| Crystal | Symmetry | Case | Theory | Constant-volume volumetric heat capacity ρc_v [MJ/(m³ K)] |
|---|---|---|---|---|
| CsLuS2 | P63/mmc | at 300 K | ML-r2SCAN+rVV10 | 1.43 |
| Bi2HgO4 | C2/m | evaluated at temperature T = 300 K | ML-r2SCAN meta-GGA | 2.11 |
| SrBiO2Cl | Cmcm | evaluated at temperature T = 300 K | ML-r2SCAN meta-GGA | 1.78 |
| MgCrAg(AsO4)2F2 | P-1 | evaluated at temperature T = 300 K | ML-r2SCAN+U | 2.55 |
| Sr3Bi(BO3)3 | R-3 | at 300 K | ML-r2SCAN meta-GGA | 2.17 |
| RbLi2Al2(BO3)3 | P2/c | evaluated at temperature T = 300 K | ML-r2SCAN meta-GGA | 2.13 |
| Sr4SnTe4Pt3O24 | P312 | evaluated at temperature T = 300 K | ML-r2SCAN meta-GGA | 2.15 |
| SrMgAl2O5 | P21/c | evaluated at temperature T = 300 K | ML-r2SCAN meta-GGA | 2.33 |
| K3ZnB5O10 | P21/c | evaluated at temperature T = 300 K | ML-r2SCAN+U | 1.92 |
| PbScCuO3 | Pnma | evaluated at temperature T = 300 K | ML-r2SCAN meta-GGA | 2.48 |
| NaMgSb | P4/nmm | evaluated at temperature T = 300 K | ML-r2SCAN+rVV10 | 1.44 |
| RbPrS2 | P-1 | evaluated at temperature T = 300 K | ML-r2SCAN+rVV10 | 1.32 |
| Tb6WO12 | R-3 | evaluated at temperature T = 300 K | ML-r2SCAN meta-GGA | 2.42 |
| Ba2Cd2In2Mo3F19 | Pc | evaluated at temperature T = 300 K | ML-r2SCAN+U | 2.30 |
| CaSbF5 | P21/c | evaluated at temperature T = 300 K | ML-r2SCAN meta-GGA | 2.39 |
| Th3Ti2VPo21O52 | R3m | at 300 K | ML-r2SCAN meta-GGA | 2.28 |